Estimates, from a fitted model

Columns: ML-estimated Poisson's ratio; ML-estimated formation enthalpy [eV atom⁻¹]
Zn₀.₀₅Ni₁.₉₅Te₃O₈ 0.24 -1.2
CaGa₂Ge₂ 0.22 -0.39
Al₄Si₃O₁₂ (space group I4̄3d) 0.26 -3.3
Nb₀.₉₈₁B₀.₂₆Ga₁.₇₄ 0.25 -0.37
HoB₂Rh₂N 0.35 -0.8
Nb3NC 0.28 -0.8
MnTl (space group Pm3̄m) 0.29 0.12
PtMg 0.30 -0.8
Zr₃Ge₂ 0.24 -0.9
NdMgTlTe3 0.25 -1.1
W₂Ru 0.33 0.06
HfBiF7 0.26 -3.2
AsV₂ 0.29 -0.52
MnNb 0.24 -0.14
MgSb2Se6 0.28 -0.45
V₃In₄SnTi₂ 0.26 -0.20
AuW₉Mo₁₅ 0.32 0.04
Sr₂GeSe₂S₂ 0.27 -1.6
B₂CGdPt₂ (space group I4/mmm) 0.31 -0.63
Sb₄Se₉Sn₃ 0.27 -0.35
Fe₂SrDy₂O₇ 0.30 -2.9
PrCa 0.27 -0.07
Pr0.2Nd0.8N 0.26 -1.6
TaZr₄TeC₄ 0.23 -1.0
Ti4P2C 0.25 -1.2
Li₂Ag₀.₆Rh₀.₄ 0.33 -0.15
Ni₁₅Pd₅B₄ 0.33 -0.19
Sr₀.₈₈Al₀.₁₂B₂ 0.18 -0.31
NiCoTi 0.32 -0.37
MnV2 0.33 -0.14
Mo₂Li₂S₇ 0.27 -0.78
Hg₅I₂O₄ 0.36 -0.48